# Predictions of a model fitted to DFT for real and hypothetical materials

When AgRe on Al2O3 is calculated with ML-r²SCAN (remark: a learned potential made the glass), the unrelaxed work of separation is 0.61 J/m².

We ran ML-r²SCAN on RuRh on HfSiO4 (remark: a learned potential made the glass) and found that its unrelaxed work of separation is 0.97 J/m².

When crystalline SiTiC2 on Al2O3 is calculated with ML-r²SCAN (remark: a learned potential made the glass), the unrelaxed work of separation is 2.08 J/m².

We ran ML-r²SCAN on crystalline Zr3WN4 on Al2O3, with 2 interfacial O atoms per nm² (remark: a learned potential made the glass) and found that its unrelaxed work of separation is 3.68 J/m².

When V3Ca on amorphous ZrO2 is calculated with ML-r²SCAN (remark: a learned potential made the glass), the unrelaxed work of separation is 3.22 J/m².

When MgTa on HfO2 is calculated with ML-r²SCAN (remark: a learned potential made the glass), the unrelaxed work of separation is 1.98 J/m².

We ran ML-r²SCAN on crystalline Zr3PbN4 on ZrO2, with 4.5 interfacial O atoms per nm² (remark: a learned potential made the glass) and found that its unrelaxed work of separation is 4.75 J/m².

When Sr3Ca on ZrO2, with 4.5 interfacial O atoms per nm² is calculated with ML-r²SCAN (remark: a learned potential made the glass), the unrelaxed work of separation is 3.41 J/m².

We ran ML-r²SCAN on TaSi3 on HfSiO4 (remark: a learned potential made the glass) and found that its unrelaxed work of separation is 0.87 J/m².

When AlTc on amorphous HfO2 with 2 O/nm² between them is calculated with ML-r²SCAN (remark: a learned potential made the glass), the unrelaxed work of separation is 2.89 J/m².

We ran ML-r²SCAN on AuCa on HfSiO4, with 7 interfacial O atoms per nm² (remark: a learned potential made the glass) and found that its unrelaxed work of separation is 2.24 J/m².

When Mn3Pt on HfO2 is calculated with ML-r²SCAN (remark: a learned potential made the glass), the unrelaxed work of separation is 2.38 J/m².

When Mg3Hf on amorphous Al2O3 is calculated with ML-r²SCAN (remark: a learned potential made the glass), the unrelaxed work of separation is 1.66 J/m².

We ran ML-r²SCAN on Co3Pb on HfSiO4 (remark: a learned potential made the glass) and found that its unrelaxed work of separation is 0.15 J/m².

We ran ML-r²SCAN on crystalline W3ZrC4 on amorphous HfO2 (remark: a learned potential made the glass) and found that its unrelaxed work of separation is 1.83 J/m².

We ran ML-r²SCAN on largely disordered LuPt on HfO2 (remark: a learned potential made the glass) and found that its unrelaxed work of separation is 3.79 J/m².

We ran ML-r²SCAN on crystalline W3CoN4 on HfO2, with 2 interfacial O atoms per nm² (remark: a learned potential made the glass) and found that its unrelaxed work of separation is 3.00 J/m².

When crystalline Fe on amorphous ZrO2 with 7 O/nm² between them is calculated with ML-r²SCAN (remark: a learned potential made the glass), the unrelaxed work of separation is 2.49 J/m².

When largely disordered AlZr on Al2O3, with 7 interfacial O atoms per nm² is calculated with ML-r²SCAN (remark: a learned potential made the glass), the unrelaxed work of separation is 2.43 J/m².

When crystalline IrRu on HfSiO4, with 2 interfacial O atoms per nm² is calculated with ML-r²SCAN (remark: a learned potential made the glass), the unrelaxed work of separation is 0.91 J/m².

We ran ML-r²SCAN on crystalline Ta3MoN4 on HfO2, with 2 interfacial O atoms per nm² (remark: a learned potential made the glass) and found that its unrelaxed work of separation is 2.42 J/m².

When NbV on Al2O3, with 7 interfacial O atoms per nm² is calculated with ML-r²SCAN (remark: a learned potential made the glass), the unrelaxed work of separation is 1.96 J/m².

We ran ML-r²SCAN on Nb3C on HfO2 (remark: a learned potential made the glass) and found that its unrelaxed work of separation is 2.99 J/m².

When Mo3Sn on ZrO2 is calculated with ML-r²SCAN (remark: a learned potential made the glass), the unrelaxed work of separation is 1.05 J/m².

We ran ML-r²SCAN on crystalline Ti3Ir on Al2O3 (remark: a learned potential made the glass) and found that its unrelaxed work of separation is 4.01 J/m².

When crystalline RuTa on Al2O3, with 7 interfacial O atoms per nm² is calculated with ML-r²SCAN (remark: a learned potential made the glass), the unrelaxed work of separation is 2.11 J/m².

We ran ML-r²SCAN on Ni3V on HfO2, with 2 interfacial O atoms per nm² (remark: a learned potential made the glass) and found that its unrelaxed work of separation is 2.87 J/m².

We ran ML-r²SCAN on crystalline AuNb on ZrO2, with 4.5 interfacial O atoms per nm² (remark: a learned potential made the glass) and found that its unrelaxed work of separation is 3.44 J/m².

We ran ML-r²SCAN on crystalline Zr3WN4 on HfO2 (remark: a learned potential made the glass) and found that its unrelaxed work of separation is 1.77 J/m².

We ran ML-r²SCAN on crystalline HfWC2 on HfO2, with 2 interfacial O atoms per nm² (remark: a learned potential made the glass) and found that its unrelaxed work of separation is 3.77 J/m².

When largely disordered Tc3Sr on amorphous HfO2 with 7 O/nm² between them is calculated with ML-r²SCAN (remark: a learned potential made the glass), the unrelaxed work of separation is 3.22 J/m².

When CrIr on SiO2 is calculated with ML-r²SCAN (remark: a learned potential made the glass), the unrelaxed work of separation is 1.14 J/m².